| Compound | Space group | Functional | R2SCAN gap with the coupling [eV] |
|---|---|---|---|
| LaRhS3 | Cm | ML-r2SCAN with spin–orbit coupling | 0.6 |
| BaCdHfTe4 | Ama2 | ML-r2SCAN with spin–orbit coupling | 1.3 |
| Ba(NH3)2Te2 | P-1 | ML-r2SCAN with spin–orbit coupling | 1.4 |
| Rb3SeS3I | R3m | ML-r2SCAN with spin–orbit coupling | 2.5 |
| Cs3NaTc6(CN)6S8 | Pmna | ML-r2SCAN with spin–orbit coupling | 1.7 |
| AgC4N3 | Ima2 | ML-r2SCAN with spin–orbit coupling | 3.5 |
| CuP7 | P2_1/c | ML-r2SCAN with spin–orbit coupling | 1.1 |
| La6Pb2RuS14 | P3 | ML-r2SCAN with spin–orbit coupling | 0.8 |
| Ti2Ru2SbAs | Pm | ML-r2SCAN with spin–orbit coupling | 0.7 |
| MnPbNa2F8 | I-4m2 | ML-r2SCAN with spin–orbit coupling | 2.7 |
| NbNS | R-3m | ML-r2SCAN with spin–orbit coupling | 0.5 |
| Ca4HfAg8W3S16 | P1 | ML-r2SCAN with spin–orbit coupling | 0.8 |
| K2PbO3 | Cmc21 | ML-r2SCAN with spin–orbit coupling | 1.8 |
| KLi2LaP2 | P-3m1 | ML-r2SCAN with spin–orbit coupling | 1.3 |
| ZnInGaTeS3 | P1 | ML-r2SCAN with spin–orbit coupling | 1.8 |
| SrB4O6F2 | P-1 | ML-r2SCAN with spin–orbit coupling | 6.7 |
| Ag2Mg2AlV3O12 | Fdd2 | ML-r2SCAN with spin–orbit coupling | 2.3 |
| AlInSn2Ge2H10 | P-1 | ML-r2SCAN with spin–orbit coupling | 1.9 |
| CsRbHgBr4 | P2_1/m | ML-r2SCAN with spin–orbit coupling | 2.6 |
| BaHg2S3 | Imm2 | ML-r2SCAN with spin–orbit coupling | 1.1 |
| Si9H9N3O5 | P2_1 | ML-r2SCAN with spin–orbit coupling | 3.9 |
| La3Hf2TaO11 | Pmc2_1 | ML-r2SCAN with spin–orbit coupling | 4.1 |
| SrGa2O4 | Imma | ML-r2SCAN with spin–orbit coupling | 3.0 |
| KGdCuWO6 | P2_1 | ML-r2SCAN with spin–orbit coupling | 1.4 |
| CsScGeSe3 | I4/mcm | ML-r2SCAN with spin–orbit coupling | 1.0 |
| Na3Rb3Al2F12 | Ia-3d | ML-r2SCAN with spin–orbit coupling | 7.5 |
| C8H12As2O3 | P2_1 | ML-r2SCAN with spin–orbit coupling | 4.2 |
| Li3CoF6 | Pna2_1 | ML-r2SCAN with spin–orbit coupling | 2.2 |
| Cs3RbK2As2 | C2 | ML-r2SCAN with spin–orbit coupling | 0.5 |
| CH8N3O4BaS | C2/c | ML-r2SCAN with spin–orbit coupling | 5.1 |
| Ba2Ag2S3 | C2/m | ML-r2SCAN with spin–orbit coupling | 1.6 |
| Mg2H2Te | I4/mmm | ML-r2SCAN with spin–orbit coupling | 1.9 |